Surrogate-model predictions

Within ML-estimated HSE06, the Ag_B-Sn_B pair in cubic BAs (F-43m) is found to have a Fermi-level-dependent binding energy at the valence band's top of -0.18 eV.
Within ML-HSE06, a single Ta atom replacing Be as a nearest neighbour of Fe occupying one Be site in wurtzite BeO is found to have a binding energy (Fermi level at the conduction band's bottom) of -0.1 eV.
B on Si's site next to interstitial Li in orthorhombic Si2N2O was studied in surrogate HSE06, where its defect-pair binding energy for B_Si(-1) + Li_i(-1) → B_Si–Li_i(-2) equals -0.31 eV.
Within ML-HSE06, one Pt atom in place of a host Si atom adjacent to an extra Mn atom between lattice sites in c-Si is found to have a binding energy with the Fermi level at the valence band's top of 0.46 eV.
Within estimated HSE06, Ca occupying one Ge site immediately neighbouring one Na atom in an interstitial position in quartz-type GeO2 is found to have a binding energy when E_F lies at the host's own trapped hole's level of -0.62 eV.
P on N's site next to a vacancy of Si in beta-Si3N4 was studied in ML-estimated HSE06, where its pair binding energy at total charge -3 equals 2.48 eV.
The Cl_N-V_N pair in wurtzite AlN was studied in ML-estimated HSE06, where its pair binding energy (Cl_N(0) + v_N(-1) → Cl_N–v_N(-1)) equals 2.01 eV.
A complex of interstitial Be and an interstitial K atom at nearest-neighbour separation in wurtzite GaN was studied in ML-estimated HSE06, where its energy released by the reaction Be_i(+2) + K_i(+1) → Be_i–K_i(+3) equals -0.72 eV.